{"formula": "W(110) on BaO-ended BaZrO3(001) (cubic perovskite structure)", "xc": "ML-r2SCAN+rVV10 with HSE06 band edges", "n-type SBH [eV]": 0.88}
{"formula": "cadmium (0001)/olivine-type beryllium aluminate (101) stack", "xc": "ML-r2SCAN+rVV10 with HSE06 band edges", "n-type SBH [eV]": 4.30}
{"formula": "aluminum (111)/rock salt-type strontium oxide (001) stack", "xc": "ML-r2SCAN+rVV10 with HSE06 band edges", "n-type SBH [eV]": 1.20}
{"formula": "tin (100)/ilmenite-type magnesium titanate (0001) stack", "xc": "ML-r2SCAN+rVV10 with HSE06 band edges", "n-type SBH [eV]": 1.94}
{"formula": "antimony (0001)/Zr-terminated orthorhombic perovskite-type strontium zirconate (010) stack", "xc": "ML-r2SCAN+rVV10 with HSE06 band edges", "n-type SBH [eV]": 2.88}
{"formula": "molybdenum (110)/rock salt-type potassium bromide (001) stack", "xc": "ML-r2SCAN+rVV10 with HSE06 band edges", "n-type SBH [eV]": 1.59}
{"formula": "gold (001)/TiO2-terminated cubic perovskite-type strontium titanate (001) stack", "xc": "ML-r2SCAN+rVV10 with HSE06 band edges", "n-type SBH [eV]": 0.68}
{"formula": "vanadium (110)/scheelite-type strontium molybdate (001) stack", "xc": "ML-r2SCAN+rVV10 with HSE06 band edges", "n-type SBH [eV]": 0.68}
{"formula": "vanadium (110)/Sr-terminated orthorhombic perovskite-type strontium stannate (010) stack", "xc": "ML-r2SCAN+rVV10 with HSE06 band edges", "n-type SBH [eV]": -0.22}
{"formula": "TiN(001) on YF3(111) (β-YF3 structure)", "xc": "ML-r2SCAN+rVV10 with HSE06 band edges", "n-type SBH [eV]": 2.74}
{"formula": "gold (111)/berlinite-type aluminum phosphate (10−12) stack", "xc": "ML-r2SCAN+rVV10 with HSE06 band edges", "n-type SBH [eV]": 3.43}
{"formula": "lead (001)/rhombohedral trifluoride-type aluminum fluoride (10−10) stack", "xc": "ML-r2SCAN+rVV10 with HSE06 band edges", "n-type SBH [eV]": 1.67}
{"formula": "cadmium (0001)/hafnium oxide (001) (baddeleyite type) stack", "xc": "ML-r2SCAN+rVV10 with HSE06 band edges", "n-type SBH [eV]": 1.31}
{"formula": "titanium aluminide (101)/spinel-type zinc gallate (001) stack", "xc": "ML-r2SCAN+rVV10 with HSE06 band edges", "n-type SBH [eV]": 0.27}
{"formula": "nickel (001)/paratellurite-type tellurium dioxide (101) stack", "xc": "ML-r2SCAN+rVV10 with HSE06 band edges", "n-type SBH [eV]": 1.82}
{"formula": "Au(111) on Sc2O3(110) (bixbyite structure)", "xc": "ML-r2SCAN+rVV10 with HSE06 band edges", "n-type SBH [eV]": 3.21}
{"formula": "lead (001)/monazite-type lanthanum phosphate (010) stack", "xc": "ML-r2SCAN+rVV10 with HSE06 band edges", "n-type SBH [eV]": 3.39}
{"formula": "Zr(0001) on ZrO2(−111) (baddeleyite structure)", "xc": "ML-r2SCAN+rVV10 with HSE06 band edges", "n-type SBH [eV]": 1.02}
{"formula": "calcium (111)/lithium niobate-type lithium niobate (11−20) stack", "xc": "ML-r2SCAN+rVV10 with HSE06 band edges", "n-type SBH [eV]": 0.47}
{"formula": "iridium (111)/gallium oxide (0001) (corundum type) stack", "xc": "ML-r2SCAN+rVV10 with HSE06 band edges", "n-type SBH [eV]": 2.37}
{"formula": "zinc (0001)/rock salt-type strontium oxide (001) stack", "xc": "ML-r2SCAN+rVV10 with HSE06 band edges", "n-type SBH [eV]": 2.18}
{"formula": "nickel (001)/orthorhombic perovskite-type yttrium orthoaluminate (100) stack", "xc": "ML-r2SCAN+rVV10 with HSE06 band edges", "n-type SBH [eV]": 3.29}
{"formula": "platinum (111)/zircon-type zirconium silicate (101) stack", "xc": "ML-r2SCAN+rVV10 with HSE06 band edges", "n-type SBH [eV]": 4.09}
{"formula": "rhodium (001)/lithium metasilicate-type lithium metasilicate (100) stack", "xc": "ML-r2SCAN+rVV10 with HSE06 band edges", "n-type SBH [eV]": 3.35}
{"formula": "molybdenum (110)/litharge-type tin monoxide (001) stack", "xc": "ML-r2SCAN+rVV10 with HSE06 band edges", "n-type SBH [eV]": -0.12}
{"formula": "Ir(111) on C(111) (diamond structure)", "xc": "ML-r2SCAN+rVV10 with HSE06 band edges", "n-type SBH [eV]": 4.05}
{"formula": "chromium (110)/scheelite-type hafnium germanate (001) stack", "xc": "ML-r2SCAN+rVV10 with HSE06 band edges", "n-type SBH [eV]": 1.86}
{"formula": "AgMg (110)/scheelite-type hafnium germanate (001) stack", "xc": "ML-r2SCAN+rVV10 with HSE06 band edges", "n-type SBH [eV]": 1.47}
{"formula": "lead (111)/germanium dioxide (110) (rutile type) stack", "xc": "ML-r2SCAN+rVV10 with HSE06 band edges", "n-type SBH [eV]": 0.34}
{"formula": "Cu(111) on LaGaO3(100) (orthorhombic perovskite structure)", "xc": "ML-r2SCAN+rVV10 with HSE06 band edges", "n-type SBH [eV]": 2.05}
{"formula": "Cu3Au (111)/wolframite-type indium tantalate (−111) stack", "xc": "ML-r2SCAN+rVV10 with HSE06 band edges", "n-type SBH [eV]": 2.16}
{"formula": "In(101) on LaScO3(100) (orthorhombic perovskite structure)", "xc": "ML-r2SCAN+rVV10 with HSE06 band edges", "n-type SBH [eV]": 2.09}